Machine-learning estimates, not calculations

crystal	functional	remark	result
tetragonal MoO2(101)/trigonal SiO2(10-10) stack	estimated r²SCAN+rVV10	this method failed a lab check: work of separation	separation work 3.86 J/m^2
Ce(001) on top of Nb2O5(110)	estimated r²SCAN+rVV10	this method failed a lab check: a work of adhesion's change between two substrates	ideal work of separation (W_sep) 3.05 J/m^2
Zr2Se(100)/ZrN(100) stack	estimated r²SCAN+rVV10	-	separation work 1.46 J/m^2
Ga(010) on B-ended YB2(0001) (aluminium diboride structure)	estimated r²SCAN+rVV10	this method has passed no lab check, and failed one on pairs that react	ideal work of separation (W_sep) 3.22 J/m^2